Estimates only: a machine-learned model predicted what each named method would give, and no value below is a calculation or measurement. Some random noise has been added.

The ML-r²SCAN value of the bulk-to-interface segregation energy for an interstitial manganese atom at the interface that SiGe(110) forms with strontium monosilicide (remark: an idealized interface) is -1.3 eV.
For the E<sub>b</sub> (neutral pair from neutral constituents, energy released on pairing) of Co in an interstitial position paired with a native O interstitial in antiferrodistortive O<sub>3</sub>SrTi, ML-HSE yields 2.5 eV.
Note that the ML-HSE association energy (positive means attraction) for neutral defects for the niobium-carbon pair (Nb_{In}–C_{As}) in CuAu-type InGaAs2 (chemically ordered alloy) is about 1.27 eV.
[ML-HSE] The complex binding energy (> 0 is attractive) for neutral pair from neutral constituents for a pair made of Br on the Si site and the Ru interstitial (Br_Si–Ruᵢ) in zinc-blende SiGe (ordered mixed crystal) is 1.7 eV.
Based on ML-HSE, the neutral-interstitial binding energy for the silver interstitial attached to a single AsV defect in diamond-cubic Ge is estimated at about 3.53 eV.
ML-HSE puts the pair binding energy (positive means attraction) for neutral pair from neutral constituents for a tantalum–hafnium defect pair (Ta$_{i}$–Hf$_{Ge}$) in zinc blende Si$_{0.5}$Ge$_{0.5}$ (long-range-ordered alloy) at 1.0 eV.
Checked the ML-HSE binding energy (positive if they attract) (between neutral defects) for the (Ge_{Si}–B_{Si}) defect complex in quartz (SiO2) (#154) and got 1.9 eV.
The ML-HSE result for the E_bind (energy cost of separating the pair) for neutral pair from neutral constituents of an As substitutional adjacent to a H substitutional (As_Ge–H_Ge) in α-germanium is about 1.63 eV.
